These calculated values have been blurred a little, so none is exact

Formula & Space group & System & Functional & Remark & Result \\
\hline
zinc-blende SiC & - & B_C-P_Si associate & approximate HSE06 hybrid DFT & - & (+/0) level relative to the valence band maximum 0.57 eV \\
diamond cubic Si & Fd-3m & B_Si-V_Si associate & approximate HSE06 hybrid DFT & - & pairing energy for B_Si^- + V_Si^0 ⇌ (B_Si-V_Si)^- (positive means attraction) 0.16 eV \\
wurtzite AlN & - & Cd_Al center & approximate HSE06 hybrid DFT & - & (0/−) level relative to the valence band maximum 0.72 eV \\
o-HfO2 & Pca2_1 & Si_Hf-Ta_Hf associate & approximate HSE06 hybrid DFT & some electrons of Si_Hf–Ta_Hf(-6) may be the host's own; Si_Hf–Ta_Hf(-6) may not be converged; some electrons of Si_Hf–Ta_Hf(-7) may be the host's own; Si_Hf–Ta_Hf(-7) may not be converged; the host may rearrange around Si_Hf–Ta_Hf(-6) & (6−/7−) level relative to the valence band maximum 5.38 eV \\
wurtzite GaN & P63mc & Li on Ga's site next to Sn on Ga's site & approximate HSE06 hybrid DFT & - & (+/0) level relative to the valence band maximum 1.03 eV \\
theta-Al2O3 & - & Hf_Al-H_i associate & approximate HSE06 hybrid DFT & - & pairing energy for EF = Ev + Eg/2 (positive means attraction) -0.29 eV \\
alpha-quartz SiO2 & - & S_O-Na_i associate & approximate HSE06 hybrid DFT & the host may rearrange around Na_i(-1) & pairing energy for S_O^0 + Na_i^- ⇌ (S_O-Na_i)^- (positive means attraction) 1.36 eV \\
C & Fd-3m & Mg_C-P_C associate & approximate HSE06 hybrid DFT & - & (+/0) level relative to the valence band maximum 2.24 eV \\
ZrHfO4 & Pc & Sr_Hf-Ta_Hf associate, an ordered alloy & approximate HSE06 hybrid DFT & the host may rearrange around Sr_Hf–Ta_Hf(+2); the host may rearrange around Sr_Hf–Ta_Hf(+1) & (2+/+) level relative to the valence band maximum 1 eV \\
ZrO2 & P2_1/c & V_O-mediated F_O diffusion, monoclinic, q=+1 & approximate r2SCAN meta-GGA & - & migration energy barrier Em parallel to the (1 0 0) plane 2.37 eV \\
cubic Y2O3 & Ia-3 & F on O's site next to Hf on Y's site & approximate HSE06 hybrid DFT & - & pairing energy for F_O^+ + Hf_Y^+ ⇌ (F_O-Hf_Y)^2+ (positive means attraction) -0.38 eV \\
h-BN & P63/mmc & B vacancy & approximate HSE06 hybrid DFT & v_B can rearrange into a lower defect & (−/2−) level relative to the valence band maximum 3.58 eV \\